Estimates for ideal, clean interfaces

tetragonal TeO₂(110)/rhombohedral CdCl₂(0001) junction | surrogate r²SCAN+rVV10 | W_sep 0.2 J/m²
cubic YH₂(110)/cubic InAs(110) junction | surrogate r²SCAN+rVV10 (remark: this method failed a lab check: work of separation) | W_sep 1.2 J/m²
trigonal CaMg₂Sb₂(0001)/trigonal BaMg₂Bi₂(0001) junction | surrogate r²SCAN+rVV10 | W_sep 1.3 J/m²
Fm-3m Al(100) on P63/mmc Hf(0001) | surrogate r²SCAN+rVV10 | W_sep 3.7 J/m²
Cmcm BaPd(010) on P-4m2 AlInAs2(100) [zincblende (110)] | surrogate r²SCAN+rVV10 (remark: this method failed a lab check: work of separation) | W_sep 0.9 J/m²
P4/mmm CoPt(001) on P63/mmc Na3As(0001) | surrogate r²SCAN+rVV10 (remark: this method failed a lab check: work of separation) | W_sep 1.9 J/m²
K(110) bonded to SrMoO₄(112) | surrogate r²SCAN+rVV10 (remark: this method failed a lab check: a work of adhesion's change between two substrates) | W_sep 0.6 J/m²
cubic YB₁₂(111)/rhombohedral Y₂C(0001) junction | surrogate r²SCAN+rVV10 | W_sep 4.3 J/m²
cubic AuZn(110)/cubic MgAu(110) junction | surrogate r²SCAN+rVV10 | W_sep 2.4 J/m²
orthorhombic Ba₂ZnAs₂(010)/L-Mg₂NF(001) junction | surrogate r²SCAN+rVV10 | W_sep 0.6 J/m²
tetragonal YSi₂(103)/cubic CuBr(110) junction | surrogate r²SCAN+rVV10 (remark: this method failed a lab check: work of separation) | W_sep 0.8 J/m²
rhombohedral InSe(0001)/hexagonal CdS(101̄0) junction | surrogate r²SCAN+rVV10 | W_sep 0.3 J/m²
orthorhombic NbB(010)/cubic Fe(100) junction | surrogate r²SCAN+rVV10 | W_sep 4.3 J/m²
I41/amd YSi2(103) on P6/mmm TaB2(0001) | surrogate r²SCAN+rVV10 | W_sep 3.7 J/m²
tetragonal TaRu(110)/cubic ScS(100) junction | surrogate r²SCAN+rVV10 | W_sep 2.1 J/m²
cubic CoSi(100)/hexagonal ZrNi₃(0001) junction | surrogate r²SCAN+rVV10 | W_sep 4.1 J/m²
A15 W(111)/face-centered cubic Ac(111) junction | surrogate r²SCAN+rVV10 | W_sep 3.4 J/m²
I4/mmm In(001) on R-3m KLaTe2(0001) | surrogate r²SCAN+rVV10 (remark: this method failed a lab check: work of separation) | W_sep 0.4 J/m²
R-3m SrSn2As2(0001) on I4/mmm Y2BiO2(101) | surrogate r²SCAN+rVV10 | W_sep 0.6 J/m²
Fd-3m LaMg2(100) on Pnnm RuAs2(101) | surrogate r²SCAN+rVV10 (remark: this method failed a lab check: work of separation) | W_sep 2.8 J/m²
wurtzite CuI(101̄0)/α-Li₂O(111) junction | surrogate r²SCAN+rVV10 | W_sep 0.2 J/m²
cubic YZn(110)/orthorhombic Cu₃Ge(100) junction | surrogate r²SCAN+rVV10 | W_sep 2.6 J/m²
L12 VRh₃(110)/cubic GaSb(110) junction | surrogate r²SCAN+rVV10 (remark: this method failed a lab check: work of separation) | W_sep 2.9 J/m²
R-3c Zr3O(11-23) on P63/mmc MoSe2(0001) | surrogate r²SCAN+rVV10 (remark: this method failed a lab check: work of separation) | W_sep 1.5 J/m²